# Predictions of a model fitted to DFT for known or invented materials

Pb (001) in contact with wurtzite-structured ZnO (11−20) was studied in ML-r2SCAN+rVV10 with HSE06 band edges, where its electron barrier equals -0.06 eV. Ba (110) in contact with calcite-structured CaCO3 (10−14) was studied in ML-r2SCAN+rVV10 with HSE06 band edges, where its electron barrier equals 1.48 eV. Rh (111) in contact with Sr-terminated orthorhombic perovskite-structured SrHfO3 (010) was studied in ML-r2SCAN+rVV10 with HSE06 band edges, where its electron barrier equals 2.81 eV. Within ML-r2SCAN+rVV10 with HSE06 band edges, V (110) in contact with zircon-structured HfSiO4 (101) is found to have an electron barrier of 2.61 eV. Within ML-r2SCAN+rVV10 with HSE06 band edges, Pt3Sn (111) in contact with bixbyite-structured Y2O3 (110) is found to have an electron barrier of 2.93 eV. Pd (111) in contact with HfO2 (−111) (baddeleyite type) was studied in ML-r2SCAN+rVV10 with HSE06 band edges, where its electron barrier equals 2.62 eV. Bi (0001) in contact with berlinite-structured GaPO4 (01−12) was studied in ML-r2SCAN+rVV10 with HSE06 band edges, where its electron barrier equals 2.19 eV. Within ML-r2SCAN+rVV10 with HSE06 band edges, Au (111) in contact with wurtzite-structured GaN (10−10) is found to have an electron barrier of 1.59 eV.